A fitted model's guesses for real and hypothetical materials.

When interstitial H in zinc cyanamide (I4̄2d, no. 122) is calculated with ML-r²SCAN, against HSE06's band edges, the depth ΔE of the deepest defect level from the closer of Ec and Ev is 2.27 eV.
We ran ML-r²SCAN, against HSE06's band edges on Cu replacing Te in TeSO₄ (Cc, no. 9) and found that its depth ΔE of the deepest defect level from the closer of Ec and Ev is 1.55 eV.
We ran ML-r²SCAN, against HSE06's band edges on interstitial H in alpha-LiGaGeO₄ and found that its depth ΔE of the deepest defect level from the closer of Ec and Ev is 0.88 eV.
When interstitial Sb in Al₅C₃N (P6₃/mmc, no. 194) is calculated with ML-r²SCAN, against HSE06's band edges, the depth ΔE of the deepest defect level from the closer of Ec and Ev is 0.84 eV.
We ran ML-r²SCAN, against HSE06's band edges on Fe on Sn's site in Be2SnSiAs4 (I-4) and found that its depth ΔE of the deepest defect level from the closer of Ec and Ev is 0.341 eV.
When interstitial Ni in Ca2GeO4 (Pnma) is calculated with ML-r²SCAN, against HSE06's band edges, the depth ΔE of the deepest defect level from the closer of Ec and Ev is 2.03 eV.
When Ga replacing Se in Cu₂InAlSeS₃ (P1, no. 1) is calculated with ML-r²SCAN, against HSE06's band edges, the depth ΔE of the deepest defect level from the closer of Ec and Ev is 0.75 eV.
When interstitial Pt in aluminum monosulfide (R3m, no. 160) is calculated with ML-r²SCAN+rVV10, against HSE06's band edges, the depth ΔE of the deepest defect level from the closer of Ec and Ev is 0.74 eV.